A fitted model's guesses (not first-principles results):

formula  symmetry  system  functional  ionization potential (IP) [eV]
LiFeO2  #59  (010) face  ML-r²SCAN+U+rVV10  5.28
Pd2HgGeS4  Pmn21  (110) surface  ML-r²SCAN+rVV10  5.42
Cs2SrO2  #2  (011) face  ML-r²SCAN+rVV10  1.94
Ba3ThSe7  #44  (100) face  ML-r²SCAN+rVV10  4.60
ordered Mg0.75Zn0.25Te  #121  (112) face  ML-r²SCAN  5.85
K2PbO2  #15  (001) face  ML-r²SCAN  3.20
La2Ti2O7  #15  (11-2) face  ML-r²SCAN  6.38
Ba3MgTe4  P4/mmm  (110) surface  ML-r²SCAN  4.56
Ag3AsSe4  #31  (010) face  ML-r²SCAN+rVV10  5.39
NaPtRhO4  #62  (001) face  ML-r²SCAN+rVV10  4.88
La2Sc6Ga9N17  #186  (11-20) face  ML-r²SCAN  4.43
Mg2Ga2O5  #3  (011) face  ML-r²SCAN  6.32
SrSnSiO5  C2/c  (31-1) surface  ML-r²SCAN  6.20
KCuCdTe2  #62  (101) face  ML-r²SCAN+rVV10  3.77
NaAlSnSb2  #62  (001) face  ML-r²SCAN+rVV10  3.70
MgInF5  #15  (241) face  ML-r²SCAN  9.16